Surrogate-model predictions

[ML-estimated HSE06] HfO2 [Pca21], K on Hf's site next to Y on Hf's site: binding energy of the complex (isolated defects minus complex) for Fermi level at the host's own trapped hole's level = 0 eV